formula, space group, functional, sunlight absorbed by an opaque piece [%]
orthorhombic Ag₂Nb₂S₅, Cmcm, ML-r2SCAN+rVV10, 65
orthorhombic TaCo₄Fe, Cmmm, ML-r2SCAN, 39
tetragonal Au₄CuAl₃, P4/mmm, ML-r2SCAN, 24
triclinic Eu₂Pd₂O₇, P1̄, ML-r2SCAN, 77
tetragonal Zn₂GaSn, I4̄2d, ML-r2SCAN, 31
tetragonal VTiRu₂, P4/mmm, ML-r2SCAN, 40
tetragonal SrPd₄Al, P4/mmm, ML-r2SCAN, 41
rhombohedral Li₂Cr₄PRuPt₃, R3̄m, ML-r2SCAN, 43